compound; symmetry; system; functional; result
HfZr2N; Cmc2_1; (0 1 0) slab; ML-r2SCAN; adsorption energy of CO by r2SCAN -3.28 eV
W3Ga; P4/nmm; (001) surface; ML-RPBE; adsorption energy of CH3 by RPBE 0.65 eV
YMn6GaGe5; P-6m2; (0001) slab; an ML model of the study of adsorption in HSE06+D4 (starting from r2SCAN's structures); adsorption energy of H by HSE06+D4 -0.96 eV
HfZr2N2; P-3m1; (10-10) surface; ML-r2SCAN; adsorption energy of CO by r2SCAN -2.73 eV